Machine-learned estimates follow: all values approximate what the named method would give, and none is a calculation or measurement. Some random noise has been added.

With exchange and correlation described by estimated r2SCAN+rVV10, the film-substrate work of separation (including relaxation, with the impurity remaining on the surface where it is more stable) for Ir(111)/La2O3(0001) (A-type sesquioxide structure) with 11.2 atoms/nm² of O between film and substrate (remark: this method failed a lab check: a work of adhesion's change between two substrates) is about 1.09 J/m2.
The work of separation obtained with estimated r2SCAN for Li(110) in contact with Si3N4(0001) (α-silicon nitride structure) across an interface containing a sheet density of 8.7e14 Cl atoms per cm² (remark: not checked against measurements) is about 1.4 J/m².
The work of separation (relaxed, with the impurity staying on whichever surface gives the lower energy) for Mo-ended A15-type Mo3Si(110) coated with TiN(001), with N at 12.9 atoms per nm² at the boundary (remark: this method has passed no lab check, and failed one on pairs that react), according to estimated r2SCAN+rVV10, is about 1.7 J/m².
The estimated r2SCAN+rVV10 number for the relaxed interfacial work of separation of B-ended aluminium diboride-type MgB2(10-14) covered first with 2/3 ML of N and then with Cu(111) (remark: this method has passed no lab check, and failed one on pairs that react) is 0.9 J/m².
Estimated relaxed interfacial work of separation for Re(0001) bonded to MoSi2(001) (molybdenum disilicide structure) with a sheet density of 1.0e15 C atoms per cm² in between (remark: this method has passed no lab check, and failed one on pairs that react) (estimated r2SCAN+rVV10): 3.30 J/m².
In the estimated r2SCAN+rVV10 description of Pt(111) in contact with TiO2(110) (rutile structure) across an interface containing a sheet density of 7.8e14 Mg atoms per cm² (remark: this method failed a lab check: a work of adhesion's change between two substrates), the impurity-modified work of separation is 2.66 J/m².
Estimated relaxed separation energy per unit area for Au(111) bonded to PdCoO2(01-12) (delafossite structure) with O at 0.83 monolayer coverage in between (remark: this method has passed no lab check, and failed one on pairs that react) (estimated r2SCAN+rVV10): about 0.7 J/m².
The estimated r2SCAN+rVV10 value of the relaxed interfacial work of separation for Re(0001) on HfO2(101) (tetragonal zirconia structure) with an amount of H equivalent to 1/4 ML between them (remark: this method failed a lab check: a work of adhesion's change between two substrates) is 1.12 J/m².
Density functional theory with estimated r2SCAN+rVV10 puts the relaxed interfacial work of separation for the Ni(111)/rutile-type TiO2(101) boundary decorated with C at 1/3 monolayer coverage (remark: this method failed a lab check: a work of adhesion's change between two substrates) at about 1.2 J/m2.
Checked the estimated r2SCAN+rVV10 relaxed separation work for the Tl(0001)/MgB2(10-11) (aluminium diboride structure) interface with a sheet density of 8.7e14 Si atoms per cm² (remark: this method has passed no lab check, and failed one on pairs that react) and got 1.1 J/m2.
The table lists the estimated r2SCAN relaxed adhesion energy (work per area to split the interface, minimized over which surface keeps the impurity) for Cu(001) bonded to SiC(11-20) (4H structure) with 9.3e14 B atoms per square centimetre in between (remark: not checked against measurements) as about 2.56 J/m².
As for the Mo(110)/YF3(010) (β-YF3 structure) interface after the addition of 0.42 ML of F (remark: not checked against measurements), the work of separation (relaxed, with the impurity staying on whichever surface gives the lower energy) with estimated r2SCAN comes out at about 0.57 J/m².
With the estimated r2SCAN+rVV10 functional, the film-substrate work of separation (including relaxation, with the impurity remaining on the surface where it is more stable) for monoclinic tungsten trioxide-type WO3(001) covered first with 12.9 atoms/nm² of H and then with Pt(001) (remark: this method failed a lab check: a work of adhesion's change between two substrates) works out to 0.5 J/m2.
Evaluating the relaxed separation work for the Be(0001)/MgF2(101) (rutile structure) stack with S at a coverage of 0.21 ML between the layers (remark: not checked against measurements) with estimated r2SCAN gives 0.3 J/m2.
With the estimated r2SCAN+rVV10 functional, the work of separation (relaxed separated slabs minus the joined interface, per unit area, with the impurity on its preferred side) for RuAl(110) bonded to Sr-ended orthorhombic perovskite-type SrHfO3(101) with 7.5e14 atoms/cm² of S in between (remark: this method failed a lab check: a work of adhesion's change between two substrates) works out to 0.50 J/m2.
For the relaxed separation work for W(110) in contact with LaScO3(100) (orthorhombic perovskite structure) across an interface containing C at a coverage of 1/2 ML (remark: not checked against measurements), the estimated r2SCAN value is about 1.4 J/m2.
